PdSnS3 (Ima2), at 300 K / ML-r²SCAN+rVV10 / isotopically pure lattice thermal conductivity: 6.7 W/(m K)